Output of a DFT surrogate.

| crystal | symmetry | theory | reflectivity at 650 nm [%] |
|---|---|---|---|
| Ir1 Mn6 Ni1 | #123 | ML-r2SCAN meta-GGA | 58.1 |
| Al2 Li1 Mn1 | #123 | ML-r2SCAN meta-GGA | 56.4 |
| Ba3Mg2Zn9 | Immm | ML-r2SCAN meta-GGA | 63.0 |
| B5 Be1 Ti3 | #63 | ML-r2SCAN meta-GGA | 49.9 |
| Ag1 Cu4 Ge4 Mn2 Pd9 | #6 | ML-r2SCAN meta-GGA | 59.0 |
| F9 Hg2 K3 | #164 | ML-r2SCAN meta-GGA | 11.8 |
| Au1 La2 Ni1 | #160 | ML-r2SCAN meta-GGA | 60.6 |
| Ba2 Ca3 Y3 | #47 | ML-r2SCAN meta-GGA | 59.2 |
| Mg3 Ta1 Te8 | #5 | ML-r²SCAN+rVV10 | 36.1 |
| Be1 Bi2 Ce1 | #191 | ML-r²SCAN+rVV10 | 49.5 |
| Ga3 Mo3 Ti4 W2 | #15 | ML-r2SCAN meta-GGA | 56.9 |
| MgHfSnAu | F-43m | ML-r2SCAN meta-GGA | 48.4 |
| Al4 Sn1 | #166 | ML-r2SCAN meta-GGA | 89.8 |
| In3 Ir7 Pd2 | #166 | ML-r2SCAN meta-GGA | 67.5 |
| TaVMo14 | Cmmm | ML-r2SCAN meta-GGA | 61.1 |
| Te4 Zr3 | #176 | ML-r2SCAN meta-GGA | 34.8 |